Cu3Au(111) on TiO2(101) (rutile structure) was studied in ML-r2SCAN+rVV10 with HSE06 band edges, where its barrier height ΦBn equals 0.4 eV.
a film of Pt(001) on LaInO3(010) was studied in ML-r2SCAN+rVV10 with HSE06 band edges, where its barrier height ΦBn equals 2.4 eV.
Within ML-r2SCAN+rVV10 with HSE06 band edges, CuPd(110) on BeO(10−10) (wurtzite structure) is found to have a barrier height ΦBn of 5.6 eV.
Pb(001) on Li2O(111) (antifluorite structure) was studied in ML-r2SCAN+rVV10 with HSE06 band edges, where its barrier height ΦBn equals 5.1 eV.
Within ML-r2SCAN+rVV10 with HSE06 band edges, a film of Tl(0001) on CaO(001) is found to have a barrier height ΦBn of 2.7 eV.
a film of W(110) on Sn-ended CaSnO3(010) was studied in ML-r2SCAN+rVV10 with HSE06 band edges, where its barrier height ΦBn equals 0.8 eV.
Within ML-r2SCAN+rVV10 with HSE06 band edges, a film of Au(001) on ThO2(110) is found to have a barrier height ΦBn of 4.0 eV.
Within ML-r2SCAN+rVV10 with HSE06 band edges, Cu(111) on SrO(001) (rock salt structure) is found to have a barrier height ΦBn of 2.5 eV.